Compound & Theory & Remark & Modulus of elasticity [GPa] \\
\hline
amorphous Si₀.₇₈Ca₀.₂₂O₁.₅₇₅N₀.₁₃₇ & ML-r²SCAN+rVV10 & a learned potential made the glass & 75 \\
amorphous (Y₂O₃)₀.₈₈(Sc₂O₃)₀.₁₂ & ML-r²SCAN+rVV10 & a learned potential made the glass & 114 \\
amorphous Al₂₄Te₄₁Se₃₅ & ML-r²SCAN+rVV10 & a learned potential made the glass & 22.7 \\
amorphous Ga₁₃Ge₁₄Sb₁₄Se₅₉ & ML-r²SCAN+rVV10 & a learned potential made the glass & 22.2 \\
amorphous (Y₂O₃)₀.₆₈(In₂O₃)₀.₃₂ & ML-r²SCAN+rVV10 & a learned potential made the glass & 109 \\
amorphous P₀.₅₇Y₀.₃₈Mg₀.₀₅O₁.₂₄₅N₀.₅₃₃ & ML-r²SCAN+rVV10 & a learned potential made the glass & 99 \\
amorphous Ge₁₀As₂₇P₆₃ & ML-r²SCAN+rVV10 & a learned potential made the glass & 34.2 \\
amorphous Ge10Te71Se14S5 & ML-r²SCAN+rVV10 & a learned potential made the glass & 18.2 \\
amorphous Ti₁₁N₈₉ (mass density 2.168 g cm⁻³) & ML-r²SCAN+rVV10 & a learned potential made the glass & 97 \\
amorphous Al₁₂Si₄₈C₃₁H₉ (mass density 2.690 g cm⁻³) & ML-r²SCAN+rVV10 & a learned potential made the glass & 209 \\
amorphous Pb66Sc34 oxide & ML-r²SCAN+rVV10 & a learned potential made the glass & 44.3 \\
amorphous (HfO₂)₀.₄₈₄(ZrO₂)₀.₄₄₁(Al₂O₃)₀.₀₇₅ & ML-r²SCAN+rVV10 & a learned potential made the glass & 146 \\
amorphous Hf₀.₇₃Al₀.₂₇O₁.₆₇₆N₀.₁₂₆ & ML-r²SCAN+rVV10 & a learned potential made the glass & 157 \\
amorphous (P₂O₅)₀.₇₇(ZnO)₀.₂₃ & ML-r²SCAN+rVV10 & a learned potential made the glass & 52.6 \\
amorphous (Al₂O₃)₀.₇₇(Ga₂O₃)₀.₂₃ & ML-r²SCAN+rVV10 & a learned potential made the glass & 152 \\
amorphous Ge₄₀As₃₈S₂₂ & ML-r²SCAN+rVV10 & a learned potential made the glass & 42.4 \\